Learned estimates of DFT results for known or invented materials.

With ML-r2SCAN, we obtain for the (001) surface of LaFeC (space group C2/m) a surface energy of 0.9 J/m².

Calculations on the K2FeO3(201) surface (space group C2/c, No. 15) (from the bulk band edges) with ML-r2SCAN+U yield an ionization potential of 4.0 eV.